formula; symmetry; system; functional; remark; result
ZrFe6Si4 (zirconium iron silicide); R-3m; -; ML-r2SCAN; -; predicted band gap 0.00 eV
LiSr2Bi2O6 (lithium strontium bismuth oxide); P21; -; ML-r2SCAN; -; shear modulus μ 34.0 GPa
Fe2Co3Pt; P-62m; (10-10) surface; ML-r2SCAN; -; surface energy per unit area 2.19 J m-2
P42/mnm RuO2(100) on Fddd RuAl2(111); -; -; ML-r2SCAN+rVV10; this method failed a lab check; work of separation (WoS) 3.56 J m-2
Ca4Bi2O(001) with a Nb3Pt(100) overlayer; -; -; ML-r2SCAN+rVV10 with HSE06 band edges; this method failed a lab check; ΦBn 0.58 eV
LiLaAu6B (lithium lanthanum gold boride); F-43m; -; ML-r2SCAN; -; bulk modulus B 110 GPa
C4H10N16O8; P-1; H migration by the vacancy mechanism, charge: -1, path: the easiest; ML-HSE06 on a learned potential's paths; -; activation energy for migration 0.83 eV
Pt6InSb (platinum indium antimonide); Fm-3m; (110) surface; ML-r2SCAN; -; E_vac − EF 4.77 eV
Sr10CrGa2N10 (strontium chromium gallium nitride); Cmcm; -; ML-r2SCAN; -; formation enthalpy -0.86 eV atom⁻¹
RbSrAs; P63/mmc; -; ML-G0W0 with spin-orbit coupling; -; predicted band gap 1.41 eV
AuCu/AlGaN2(000-1) stack; -; -; ML-r2SCAN with HSE06 band edges; this method failed a lab check; ΦBn 3.12 eV
Tl2InF6 (thallium indium fluoride); R3m; -; ML-HSE06; -; electronic contribution to the dielectric constant 2.87